Machine-learning estimates, not calculations

Within surrogate r2SCAN+rVV10, Pm-3m PrHg(110)/Pnnm RuSb2(110) (remark: this method failed a lab check: work of separation) is found to have a work of interfacial separation of 1.77 J/m^2.

Within surrogate r2SCAN+rVV10, Cmcm NbB(010) on P-31c Ti6O(10-10) is found to have a work of interfacial separation of 4.39 J/m^2.

Within surrogate r2SCAN+rVV10, Pnma Nb2C(011)/R-3c Zr3O(10-11) is found to have a work of interfacial separation of 3.45 J/m^2.

Fm-3m Al(111) on Pm-3m ScAl3(100) was studied in surrogate r2SCAN+rVV10, where its work of interfacial separation equals 1.98 J/m^2.

I4/mmm In(101)/R-3m Ge4As2Te7(0001) was studied in surrogate r2SCAN+rVV10 (remark: this method failed a lab check: work of separation), where its work of interfacial separation equals 0.51 J/m^2.

Within surrogate r2SCAN+rVV10, P21/c MoO2(010) on R-3m LiCoO2(0001) (remark: this method failed a lab check: work of separation) is found to have a work of interfacial separation of 1.14 J/m^2.

Within surrogate r2SCAN+rVV10, P63/mmc V2AlC(0001)/P-3m1 Li2CeP2(0001) (remark: this method failed a lab check: work of separation) is found to have a work of interfacial separation of 2.44 J/m^2.

Within surrogate r2SCAN+rVV10, Fd-3m LaRu2(111)/P63/mmc Dy(10-10) is found to have a work of interfacial separation of 2.77 J/m^2.

Fm-3m Th(100)/P-3m1 HfTe2(0001) was studied in surrogate r2SCAN+rVV10, where its work of interfacial separation equals 1.55 J/m^2.

Within surrogate r2SCAN+rVV10, YB2(10−11) with a TiN(001) overlayer (remark: this method has passed no lab check, and failed one on pairs that react) is found to have a work of separation (WoS) of 2.04 J/m^2.

Within surrogate r2SCAN+rVV10, Fm-3m SnF3(111)/R-3 Ba2BiSbO6(0001) is found to have a work of interfacial separation of 1.3 J/m^2.

P63/mmc Mg(10-10) on P4/nmm TaMoN(001) was studied in surrogate r2SCAN+rVV10, where its work of interfacial separation equals 1.48 J/m^2.